Q: What does ML-r²SCAN+rVV10 give for cubic CdSe(100) on InVO4(001) (remark: this method failed a lab check)?
A: The interfacial work of separation is 0.93 J/m2.

Q: What does ML-r²SCAN+rVV10 give for Pm-3n Nb3Te(110) on R-3m Bi4Se3(0001) (remark: this method failed a lab check)?
A: The interfacial work of separation is 3.02 J/m2.

Task: estimate the ML-r²SCAN+rVV10 result for BaF2(110) on BiFeO3(11-20) (remark: this method failed a lab check).
Answer: interfacial work of separation 0.80 J/m2

Task: estimate the ML-r²SCAN+rVV10 result for Fm-3m CaF2(110) on Fdd2 Y3Ge5(011) (remark: this method failed a lab check).
Answer: interfacial work of separation 0.79 J/m2

Q: What does ML-r²SCAN+rVV10 give for polar orthorhombic ZrO2(110) on Ca4Sb2O(001) (remark: this method failed a lab check)?
A: The interfacial work of separation is 1.19 J/m2.

Q: What does ML-r²SCAN+rVV10 give for PtF4(100) on Sb2Te(0001) (remark: this method failed a lab check)?
A: The interfacial work of separation is 1.42 J/m2.

Q: What does ML-r²SCAN+rVV10 give for cubic HfO2(110) on AlAs(100) (remark: this method failed a lab check)?
A: The interfacial work of separation is 1.55 J/m2.

Q: What does ML-r²SCAN+rVV10 give for Fm-3m TbAs(100) on I-42d CdSnP2(110) (remark: this method failed a lab check)?
A: The interfacial work of separation is 0.80 J/m2.

Q: What does ML-r²SCAN+rVV10 give for BaHBr(001) on Ca2Pt3O8(0001) (remark: this method failed a lab check)?
A: The interfacial work of separation is 0.36 J/m2.

Q: What does ML-r²SCAN+rVV10 give for I4/m XeIF7(112) on P21/c TaON(100) (remark: this method failed a lab check)?
A: The interfacial work of separation is 0.95 J/m2.

Q: What does ML-r²SCAN+rVV10 give for Pt(111) on CeO2(110) (remark: this method failed a lab check)?
A: The interfacial work of separation is 1.50 J/m2.

Q: What does ML-r²SCAN+rVV10 give for WC(10-10) on Ba2NF(0001) (remark: this method failed a lab check)?
A: The interfacial work of separation is 1.12 J/m2.

Task: estimate the ML-r²SCAN+rVV10 result for BiCuS2(001) on Ba2CdN2(001) (I4/mmm) (remark: this method failed a lab check).
Answer: interfacial work of separation 0.95 J/m2

Q: What does ML-r²SCAN+rVV10 give for hexagonal MoTe2(0001) on SrAl4O7(001) (remark: this method failed a lab check)?
A: The interfacial work of separation is 0.34 J/m2.

Q: What does ML-r²SCAN+rVV10 give for SrF2(110) on BaMgF4(010) (remark: this method failed a lab check)?
A: The interfacial work of separation is 0.68 J/m2.

Task: estimate the ML-r²SCAN+rVV10 result for Sn(101) on MgMoN2(10-10) (remark: this method failed a lab check).
Answer: interfacial work of separation 1.28 J/m2